Crystal & Theory & Remark & Electron barrier height [eV] \\
\hline
Al$_{0.7}$Si$_{0.3}$O$_{1.2}$N$_{0.3}$/Ge interface & ML-r²SCAN with hybrid band edges & a learned potential made the glass; this method failed a lab check & 3.0 \\
La$_{0.6}$Zr$_{0.4}$O$_{1.7}$/GaN interface & ML-r²SCAN with hybrid band edges & a learned potential made the glass; this method failed a lab check & 1.7 \\
Hf$_{0.9}$Zr$_{0.1}$O$_2$/GaAs interface & ML-r²SCAN with hybrid band edges & a learned potential made the glass; this method failed a lab check & 2.0 \\
La$_{0.9}$B$_{0.1}$O$_{1.5}$/InGaAs$_2$ interface & ML-r²SCAN with hybrid band edges & a learned potential made the glass; this method failed a lab check & 2.9 \\
amorphous Ta0.6Ga0.4O2.1 on 4H-SiC & ML-r²SCAN with hybrid band edges & a learned potential made the glass; this method failed a lab check & 0.5 \\
Zr$_{0.6}$La$_{0.4}$O$_{1.8}$/GaN interface & ML-r²SCAN with hybrid band edges & a learned potential made the glass; this method failed a lab check & 1.6 \\
Ta$_{0.8}$Al$_{0.2}$O$_{2.3}$/GaN interface & ML-r²SCAN with hybrid band edges & a learned potential made the glass; this method failed a lab check & 1.5 \\
SiO$_{0.8}$N$_{0.8}$/AlGaAs$_2$ interface & ML-r²SCAN with hybrid band edges & a learned potential made the glass; this method failed a lab check & 2.2 \\
Si$_{0.8}$Y$_{0.2}$O$_{1.38}$N$_{0.35}$/GaAs interface & ML-r²SCAN with hybrid band edges & a learned potential made the glass; this method failed a lab check & 3.0 \\
amorphous Y0.8Hf0.2O1.6 on monolayer MoSe2 & ML-r²SCAN with hybrid band edges & a learned potential made the glass; this method failed a lab check & 3.0 \\
Tl$_{0.7}$P$_{0.3}$O$_{1.1}$N$_{0.47}$/GaN interface & ML-r²SCAN with hybrid band edges & a learned potential made the glass; this method failed a lab check & 0.7 \\
Be$_{0.9}$Y$_{0.1}$O$_{1.05}$/GaN interface & ML-r²SCAN with hybrid band edges & a learned potential made the glass; this method failed a lab check & 2.7 \\